- Bi3Mn/HfO2 stack: ML-r2SCAN meta-GGA (remark: a learned potential made the glass) unrelaxed work of separation 0.21 J/m²
- Zr10Si4SeS (I4/mcm): ML-r2SCAN meta-GGA predicted band gap 0.00 eV
- orthorhombic Gd3DyO6 (gadolinium dysprosium oxide) (Cmc21, no. 36): ML-r2SCAN, with HSE06's ε∞ static permittivity 16.2
- orthorhombic NaAl3O6 (sodium aluminum oxide) (Pna21, no. 33), neutral O vacancy, under oxygen-rich conditions: ML-r2SCAN meta-GGA defect formation energy 1.37 eV
- tetragonal La2O5Te2Zr2 (I4/mmm, no. 139): ML-r2SCAN+rVV10 (remark: without LO-TO splitting) top optical phonon 796 cm-1
- Cd0.5Mg0.5S0.4375Se0.5625/HgCdS (Hg content 62.5%) interface on a (001) In0.625Al0.375As substrate: ML-HSE06 + SOC (remark: this method failed a lab check) hole barrier from the first layer into the second -0.45 eV
- monoclinic GeSe4SnSr2 (P2/m, no. 10): ML-r2SCAN+rVV10 shear modulus 30.0 GPa
- trigonal Ca2CdS3 (calcium cadmium sulfide) (P-3m1, no. 164), (01-11) surface plane: ML-r2SCAN+rVV10 surface energy 0.64 J/m2
- orthorhombic Ca2P2Se6 (Fdd2, no. 43): ML-HSE06 hybrid DFT predicted band gap 3.05 eV
- monoclinic Bi6S12SbY (P21/m, no. 11): ML-r2SCAN meta-GGA electronic permittivity by r2SCAN 10.6
- orthorhombic Y-Zr compound YZr2 (Cmcm, no. 63): ML-r2SCAN meta-GGA bulk modulus 68 GPa
- crystalline Ta3Hf/ZrO2 stack: ML-r2SCAN meta-GGA (remark: a learned potential made the glass) unrelaxed work of separation 3.86 J/m²